Estimates, from a fitted model

Columns: ML-estimated formation enthalpy per atom [eV/atom]; ML-estimated Debye θ [K]; ML-estimated thermal conductivity [W m⁻¹ K⁻¹]
Pr0.6Ca0.4MnO3 is -2.81 500 5.3
BiO is -1.03 191 17.1
TaBr2F11 is -1.87 173 0.96
TaCu5 is 0.02 330 37.4
HoCo0.96V0.04O2.982 is -2.69 471 3.80
Pd0.99Te0.21Mg0.08Bi0.72 is -0.38 164 12.0
Cs9Hg4I2Br15 is -1.50 88.0 0.354
Sr3Ag8GeP2S14 is -0.78 221 0.369
InP2I9 is -0.26 104 0.494
Mg17Ca2 is -0.06 389 48.7
Nb5P3 is -0.93 444 12.0
Rh7Ga is -0.16 445 73
Ca5Ga3 is -0.42 260 10.0
Si7Al2 is 0.03 521 30.2
La2Mn7 is -0.07 265 3.34
Zn11P8O31 is -2.32 366 2.84
Bi3Mn is -0.04 122 6.9
AsPdNi2 is -0.35 264 12.1
BrCl3 is -0.15 140 1.06
BaTe9P6 is -0.21 175 1.04
H3AlN2 is -0.64 549 7.5
Rb2LiLaI6 is -1.68 114 0.403
La2Pd2O7 [Fd-3m, No. 227] is -2.11 430 4.65
Ag2RuO3 is -0.66 243 2.90